Estimates, from a fitted model

Table. ML-estimated elastic constant C11 [gigapascals].
Sb1.1As0.9 113
intermetallic Ag3Pd5 203
F6 O1 Sr4 122
ZrW1.96Mo0.04O8 138
Cl6 Cs5 Cu2 I3 22.5
Br3 Cl2 K1 Mn1 Na2 32.5
B2 N1 Ni2 Y1 318
Ga3 In1 O21 P6 135
P1 Sn3 85
intermetallic CaRhIn5 120
Ca0.01Sr0.99HI 56
Mo2 S8 Zr1 59
Mn2.85Al0.15Si 235
HoNi2Bi2O (holmium nickel bismuth oxide) 152
MnNi2O4 (manganese nickel oxide) 249
Cs2CoSe2 (cesium cobalt selenide) 31.0
Br10 Cs2 Ni2 Se1 24.6
Br1 Ca2 F5 H2 70
Fe0.3Mn0.7 171
F6 Se1 8.9
Ba3 O9 Ta2 Te1 203
CaSnF6 (calcium tin fluoride) 35.7
PbMg0.44Nb0.56O3 (lead magnesium niobium oxide) 168
intermetallic Mn1.66Fe0.008Co0.012Sn 119
F3 Rb1 S2 Y2 122
LuFe2CB2 318
PbMg0.16Nb0.84O3 (lead magnesium niobium oxide) 153
La1.8Y0.2C2.946 (lanthanum yttrium carbide) 157
intermetallic Pt0.92Au0.08 350
intermetallic BaZn 38.9
Gd2W2S7 (gadolinium tungsten sulfide) 141
Ta3P7 (tantalum phosphide) 323